Machine-learning estimates, not calculations

estimated r²SCAN+rVV10 gives SnSe (010) [Cmcm] with a Ca$_4$Sb$_2$O (001) [I4/mmm] overlayer a work of separation of 0.57 J/m2.
estimated r²SCAN+rVV10 predicts that Tl (0001)/LiCl (110) (remark: this method failed a lab check: a work of adhesion's change between two substrates) has a work of separation of 0.31 J/m2.
estimated r²SCAN+rVV10 predicts that I-4 Cu2ZnSnS4(100) on Cc Cu2GeS3(010) has a work of separation of 0.65 J/m2.
estimated r²SCAN+rVV10 predicts that NaHoS$_2$ (0001) [R$\bar{3}$m] with a NaLuS$_2$ (0001) [R$\bar{3}$m] overlayer has a work of separation of 1.44 J/m2.
estimated r²SCAN+rVV10 gives ZnGa$_2$O$_4$ (100) [Fd$\bar{3}$m] with a Co$_2$FeAl (110) [Fm$\bar{3}$m] overlayer (remark: this method failed a lab check: work of separation) a work of separation of 2.43 J/m2.
estimated r²SCAN+rVV10 predicts that Pt (111) [Fm$\bar{3}$m] with a Sr (0001) [P6$_3$/mmc] overlayer has a work of separation of 3.3 J/m2.
estimated r²SCAN+rVV10 gives Mg (10$\bar{1}$0) [P6$_3$/mmc] with a V$_5$Si$_3$ (101) [I4/mcm] overlayer a work of separation of 2.38 J/m2.
estimated r²SCAN+rVV10 predicts that I4/mmm TiH2(112) on Fm-3m ErSb(100) has a work of separation of 1.48 J/m2.
estimated r²SCAN+rVV10 gives I4/mmm TaNi2(001) on I4/mmm OsAl2(001) (remark: this method failed a lab check: work of separation) a work of separation of 4.88 J/m2.
estimated r²SCAN+rVV10 predicts that PdCoO$_2$ (01$\bar{1}$5) [R$\bar{3}$m] with a Pt (110) [Fm$\bar{3}$m] overlayer has a work of separation of 2.98 J/m2.
estimated r²SCAN+rVV10 predicts that Sr$_2$Ta$_2$O$_7$ (010) [Cmcm] with an Ir$_2$P (110) [Fm$\bar{3}$m] overlayer (remark: this method failed a lab check: work of separation) has a work of separation of 1.08 J/m2.
estimated r²SCAN+rVV10 predicts that P63/mmc CuS(0001) on Pm-3m Pd3Sn(111) has a work of separation of 1.66 J/m2.
estimated r²SCAN+rVV10 gives NbSb$_2$ (10$\bar{1}$) [C2/m] with a SrSn$_2$As$_2$ (0001) [R$\bar{3}$m] overlayer a work of separation of 0.59 J/m2.
estimated r²SCAN+rVV10 predicts that Ta$_2$B (101) [I4/mcm] with a Pd$_{20}$Te$_7$ (01$\bar{1}$2) [R$\bar{3}$] overlayer has a work of separation of 3.96 J/m2.
estimated r²SCAN+rVV10 gives CuScO$_2$ (11$\bar{2}$2) [P6$_3$/mmc] with an AlAs (100) [F$\bar{4}$3m] overlayer a work of separation of 2.65 J/m2.
estimated r²SCAN+rVV10 predicts that NaHoS$_2$ (10$\bar{1}$1) [R$\bar{3}$m] with a HfSe$_2$ (0001) [P$\bar{3}$m1] overlayer has a work of separation of 0.25 J/m2.
estimated r²SCAN+rVV10 predicts that P42/mnm TaO2(100) on Pm-3m YZn(100) has a work of separation of 2.03 J/m2.
estimated r²SCAN+rVV10 gives C2/m Ga4GeO8(20-1) on F-43m InSb(111)A a work of separation of 0.63 J/m2.
estimated r²SCAN+rVV10 gives I4/mmm La2BiO2(101) on Fm-3m Ag(100) a work of separation of 1.21 J/m2.
estimated r²SCAN+rVV10 gives VIr$_3$ (100) [Pm$\bar{3}$m] with a Bi$_4$Se$_3$ (0001) [R$\bar{3}$m] overlayer a work of separation of 2.63 J/m2.
estimated r²SCAN+rVV10 gives Be (0001)/CoSi (110) (remark: this method has passed no lab check, and failed one on pairs that react) a work of separation of 2.52 J/m2.
estimated r²SCAN+rVV10 predicts that Rb2PtCl6(111) [Fm-3m] deposited on PtS(100) [P4_2/mmc] has a work of separation of 0.74 J/m2.
estimated r²SCAN+rVV10 gives HfO$_2$ (101) [P4$_2$/nmc] with a Bi$_2$Te$_2$Se (0001) [R$\bar{3}$m] overlayer a work of separation of 0.3 J/m2.
estimated r²SCAN+rVV10 predicts that PrB$_6$ (111) [Pm$\bar{3}$m] with a CoB (001) [Pnma] overlayer has a work of separation of 3.27 J/m2.
estimated r²SCAN+rVV10 gives LaP (100) [Fm$\bar{3}$m] with a Hf$_2$Si (001) [I4/mcm] overlayer (remark: this method failed a lab check: work of separation) a work of separation of 2.51 J/m2.
estimated r²SCAN+rVV10 gives Cu$_2$HgSiTe$_4$ (001) [I$\bar{4}$2m] with a NdAlO$_3$ (01$\bar{1}$2) [R$\bar{3}$c] overlayer a work of separation of 0.85 J/m2.
estimated r²SCAN+rVV10 predicts that Ti (10$\bar{1}$0) [P6$_3$/mmc] with a V$_2$AlC (0001) [P6$_3$/mmc] overlayer has a work of separation of 4.92 J/m2.
estimated r²SCAN+rVV10 gives VIr$_3$ (110) [Pm$\bar{3}$m] with a Ti$_2$GaN (0001) [P6$_3$/mmc] overlayer a work of separation of 6.19 J/m2.
estimated r²SCAN+rVV10 gives Pm-3m ScPt3(100) on R-3m LaCuO2(01-12) (remark: this method failed a lab check: work of separation) a work of separation of 1.72 J/m2.
estimated r²SCAN+rVV10 predicts that BaMoO$_3$ (100) [Pm$\bar{3}$m] with a Cs (100) [Im$\bar{3}$m] overlayer has a work of separation of 0.87 J/m2.
estimated r²SCAN+rVV10 gives IrO$_2$ (110) [P4$_2$/mnm] with a WP$_2$ (010) [Cmc2$_1$] overlayer a work of separation of 1.99 J/m2.
estimated r²SCAN+rVV10 predicts that CsPbF$_3$ (100) [Pm$\bar{3}$m] with a ScSe (100) [Fm$\bar{3}$m] overlayer (remark: this method failed a lab check: work of separation) has a work of separation of 0.55 J/m2.